Sr2AgAu6Si in C2/m, monoclinic by ML-DFT (r2SCAN) => formation energy -0.47 eV/atom
a-SiO2/a-HfO2 (oxide layer: 50% Ac + 50% Ta, 3.6×10¹⁴ cations/cm²) by ML-DFT (r2SCAN) (remark: a learned potential made the glass; this method failed a lab check; the HfO2 is largely crystalline) => threshold shift -0.376 V
a-Fe51W18B31 (at.%) by ML-DFT (r2SCAN) (remark: a learned potential made the glass) => density 10.21 g/cm³
CeO_x-inserted amorphous SiO2/HfO2 at a cation dose of 3.6×10¹⁴ cm⁻² by ML-DFT (r2SCAN) (remark: a learned potential made the glass; this method failed a lab check; the HfO2 is largely crystalline) => threshold shift -0.486 V
La3Pd4Sn6 in Pnma, orthorhombic, (013)-oriented surface by ML-DFT (r2SCAN) => surface energy 0.96 J/m2
amorphous SiO2/HfO2 with an oxide layer of 75% Pm and 25% Nb by ML-DFT (r2SCAN) (remark: a learned potential made the glass; this method failed a lab check; the HfO2 is largely crystalline) => threshold shift -0.404 V
amorphous Al44Sb37La19 oxide by ML-DFT (r2SCAN) (remark: a learned potential made the glass) => predicted gap with tail states 3.26 eV
Y2BeC2 in I4/mmm, tetragonal by ML-DFT (PBEsol) => phonon-limited resistivity at 300 K 35.1 μΩ cm
Li2AgP4O12 in P-1, neutral O vacancy, O-rich by ML-DFT (r2SCAN) => formation energy 2.11 eV
Mg2Y2S5 in P-3m1, (0001) surface, from the bulk band edges by ML-r2SCAN+rVV10 => ionization energy 6.89 eV
Rb4CeO4 in P-1, O migration by the vacancy mechanism, charge: -2, path: the easiest by ML-r2SCAN on a learned potential's paths => migration barrier 0.61 eV
CaLaNiCuO6 in Pc, monoclinic, point defect V_O (q = 0), O-rich by ML-DFT (r2SCAN) => formation energy 0.79 eV